ML estimates for known or invented materials:

- AgCuSO₄ (space group #82), V_Cu: ML-HSE06 (remark: further charges may be stable) transition level above valence band (+1/0) 0.0 eV
- Ba₆In₂W₃O₁₈ (space group #166): ML-r2SCAN electronic permittivity 4.4
- CuMnTeO₄F₂ (space group #33): ML-r2SCAN+U and HSE06 static dielectric constant 11
- ScMgIn (space group P63/mmc), (11-22) surface: ML-r2SCAN work function 3.8 eV
- Sc₄IrPtS₂ (space group #63): ML-r2SCAN shear modulus 49 GPa
- VAs2 (space group C2/m), neutral V vacancy, V-rich: ML-r2SCAN formation energy 3.7 eV
- amorphous Ta94La6 oxynitride with 37% N: ML-r2SCAN+rVV10 (remark: a learned potential made the glass) formation energy -2.4 eV/atom
- WMnAu₂ (space group #99): ML-r2SCAN formation energy 0.0 eV per atom